Learned estimates of DFT results (not calculations):

amorphous Ta70Bi30 oxide by ML-r2SCAN+rVV10 (remark: a learned potential made the glass) => density (d) 8.1 g/cm^3
amorphous Al80Zr20 oxynitride with 16% N by ML-r2SCAN+rVV10 (remark: a learned potential made the glass) => density (d) 3.7 g/cm^3
amorphous Zr0.39Hf0.32Si0.29O1.66N0.23 by ML-r2SCAN+rVV10 (remark: a learned potential made the glass) => density (d) 6.0 g/cm^3
amorphous In2O3–SiO2–Ga2O3 (36.7 mol% In2O3, 56.1 mol% SiO2, 7.2 mol% Ga2O3) by ML-r2SCAN+rVV10 (remark: a learned potential made the glass) => density (d) 4.9 g/cm^3
amorphous La50P50 by ML-r2SCAN meta-GGA (remark: a learned potential made the glass) => density (d) 5.5 g/cm^3
amorphous B64Mo21Al12Si3 oxynitride with 38% N by ML-r2SCAN+rVV10 (remark: a learned potential made the glass) => density (d) 3.1 g/cm^3
amorphous Ti23P43S34 (at.%) by ML-r2SCAN+rVV10 (remark: a learned potential made the glass) => density (d) 3.2 g/cm^3
amorphous As18Ti6Se76 by ML-r2SCAN+rVV10 (remark: a learned potential made the glass) => density (d) 4.3 g/cm^3
amorphous B2O3–Sc2O3–SiO2 (54.1 mol% B2O3, 29.4 mol% Sc2O3, 16.5 mol% SiO2) by ML-r2SCAN+rVV10 (remark: a learned potential made the glass) => density (d) 2.7 g/cm^3
amorphous Ge26Sb34Se31S9 (at.%) by ML-r2SCAN+rVV10 (remark: a learned potential made the glass) => density (d) 5.1 g/cm^3
amorphous Fe47Co38B15 (at.%) by ML-r2SCAN meta-GGA (remark: a learned potential made the glass) => density (d) 7.9 g/cm^3
amorphous Al55Zn45 oxide by ML-r2SCAN+rVV10 (remark: a learned potential made the glass) => density (d) 4.0 g/cm^3